A fitted model's guesses.

1. LaIn3 (space group P63/mmc): ML-r²SCAN interband ε2 (5 eV) 7.2
2. Zr2ScGeS4 (space group R-3m): ML-r²SCAN interband ε2 (5 eV) 7.2
3. Zn$_{3}$Ni$_{7}$ (space group P6$_{3}$mc): ML-r²SCAN interband ε2 (5 eV) 7.0
4. La3Mg7Cu4 (space group C2/m): ML-r²SCAN interband ε2 (5 eV) 4.8
5. Ga$_{3}$V$_{2}$Sc$_{3}$ (space group P6$_{3}$/mcm): ML-r²SCAN interband ε2 (5 eV) 9
6. Ca$_{6}$Sb$_{2}$OV (space group Fm$\bar{3}$m): ML-r2SCAN+rVV10 interband ε2 (5 eV) 6.9
7. Ag$_{2}$Au$_{6}$Sb (space group P$\bar{3}$m1): ML-r²SCAN interband ε2 (5 eV) 4.9
8. La$_{8}$As$_{3}$CTe$_{4}$ (space group R$\bar{3}$m): ML-r2SCAN+rVV10 interband ε2 (5 eV) 10
9. Sn$_{3}$Sr$_{2}$Li (space group Fddd): ML-r²SCAN interband ε2 (5 eV) 5.8
10. ZrTi6BP3 (space group P-3m1): ML-r²SCAN interband ε2 (5 eV) 10
11. Gd$_{6}$Co$_{2}$Te$_{8}$AsPb$_{6}$ (space group P$\bar{1}$): ML-r2SCAN+rVV10 interband ε2 (5 eV) 9
12. Y$_{8}$NTe$_{3}$S$_{4}$ (space group R$\bar{3}$m): ML-r²SCAN interband ε2 (5 eV) 6.7
13. LaYSb (space group I4/mmm): ML-r2SCAN+rVV10 interband ε2 (5 eV) 9
14. CaV9Ga5Rh (space group R3m): ML-r²SCAN interband ε2 (5 eV) 8.5
15. BaY$_{5}$As$_{6}$ (space group C2/m): ML-r²SCAN interband ε2 (5 eV) 8.4
16. CaY6Ru5 (space group Cmmm): ML-r²SCAN interband ε2 (5 eV) 8.1
17. Ni$_{4}$Sb$_{3}$Te$_{5}$ (space group R3): ML-r²SCAN interband ε2 (5 eV) 6.6
18. Ba2FeAl3Ge4 (space group P-4m2): ML-r²SCAN interband ε2 (5 eV) 7.9
19. CaPtAu3 (space group P63/mmc): ML-r²SCAN interband ε2 (5 eV) 5.3
20. Mn$_{4}$MgS$_{8}$ (space group F$\bar{4}$3m): ML-r²SCAN interband ε2 (5 eV) 5.9
21. CeTh2S3 (space group P-3m1): ML-r²SCAN interband ε2 (5 eV) 4.2
22. HfPo2 (space group P63mc): ML-r²SCAN interband ε2 (5 eV) 11
23. Ni$_{5}$LiSi$_{3}$ (space group P6$_{3}$/mcm): ML-r²SCAN interband ε2 (5 eV) 9
24. Ir3Ga2S2 (space group R-3m): ML-r²SCAN interband ε2 (5 eV) 9